Ta3Ca on amorphous Al2O3 was studied in ML-r2SCAN (remark: a learned potential made the glass), where its unrelaxed work of separation equals 2.34 J/m2. Within ML-r2SCAN, a (103)-oriented surface of NbCuZr2 (space group P4/mmm, No. 123) is found to have an E_vac − EF of 3.81 eV. Within ML-r2SCAN, TbHfRu2 (space group Fm-3m, No. 225) is found to have a shear modulus of 72 GPa. Within ML-r2SCAN, amorphous Ga26As40Sb5Te29 (remark: a learned potential made the glass) is found to have a static dielectric constant ε0 of 19.5. glassy Si0.81Ge0.19O2 was studied in ML-r2SCAN+rVV10 (remark: a learned potential made the glass), where its tensile modulus equals 63 GPa. Within ML-r2SCAN+rVV10, titanium disilicide (010) [Fddd] deposited on copper indium oxide (01-12) (remark: this method failed a lab check) is found to have an interface separation energy of 1.79 J/m2. Mo2Mn3N2 (space group C2/c, No. 15) was studied in ML-r2SCAN, where its plasma frequency ωp equals 2.14 eV. Within ML-r2SCAN, a (331)-oriented surface of Na8TiP4 (space group Fd-3m, No. 227) is found to have a surface formation energy of 0.47 J/m2. glassy Se63S37 was studied in ML-r2SCAN+rVV10 (remark: a learned potential made the glass), where its energy of formation ΔEf equals 0.10 eV atom⁻¹. Nb6RhPd (space group P4/mmm, No. 123) was studied in ML-r2SCAN, where its predicted band gap Eg equals 0.00 eV. A (011)-oriented surface of CdTiO3 (space group Pnma, No. 62) was studied in ML-r2SCAN+rVV10, where its ionisation energy equals 6.73 eV. The (0001) surface of ScGa3Rh2 (space group P-3m1) was studied in an ML model of the study of adsorption in HSE06 (starting from r2SCAN's structures), where its H adsorption energy (HSE06) equals -0.19 eV. Migration of the aluminum vacancy in Zn2AlSiPSe4 (space group C222, No. 21) (ion charge: 3, path: the easiest) was studied in ML-HSE06 on a learned potential's paths, where its E_mig equals 1.52 eV. Zr2Sc10Ti3Cr18Pt27 (space group P4/mmm, No. 123) was studied in ML-r2SCAN, where its shear modulus equals 82 GPa. monolayer MoTe2 on Ta(111) was studied in ML-r2SCAN+rVV10 with HSE06 band edges (remark: this method failed a lab check), where its Schottky barrier Φn equals 0.63 eV. Within ML-r2SCAN with hybrid band edges, after melting in r2SCAN, a-Mg0.6Hf0.4O1.4 on a gallium nitride substrate (remark: this method failed a lab check) is found to have a conduction band offset (CBO, Mg0.6Hf0.4O1.4 minus GaN) of 1.58 eV. Within ML-r2SCAN with HSE06 band edges, β-Ga2O3(100) covered by europium disilicide (remark: this method failed a lab check) is found to have a Schottky barrier Φn of 0.06 eV. Cs3IrF6 (space group C2/m, No. 12) was studied in ML-r2SCAN (remark: without LO-TO splitting), where its maximum zone-center phonon frequency (no LO-TO splitting) equals 519 cm^-1. Within ML-r2SCAN, a neutral magnesium vacancy defect (Va_Mg) in Mg3TiVN5 (space group P2_1, No. 4) (Mg-rich) is found to have a formation enthalpy of 6.10 eV. Within ML-r2SCAN with hybrid band edges, amorphous Mg0.9Sm0.1O1.05 on monolayer MoS2 (remark: a learned potential made the glass; this method failed a lab check; 4f levels left out) is found to have a conduction band offset (CBO, Mg0.9Sm0.1O1.05 minus MoS2) of 3.08 eV. Within ML-r2SCAN, Cu6RuIn2 (space group P3m1, No. 156) is found to have a predicted band gap Eg of 0.00 eV. CuAu(101) on YTaO4(−111) (M′-fergusonite structure) was studied in ML-r2SCAN+rVV10 with HSE06 band edges, where its Schottky barrier Φn equals 2.03 eV. SrVPO6 (space group C2, No. 5) was studied in ML-HSE06, where its electronic contribution to the dielectric constant equals 3.44. Within ML-r2SCAN with HSE06 band edges, a zirconium-for-holmium substitution (Zr_Ho) in Ho3ONS2 (space group C2/m, No. 12) (in the growth that favours it most) (remark: further charges may be stable) is found to have a formation energy for EF in the middle of the band gap of -0.26 eV.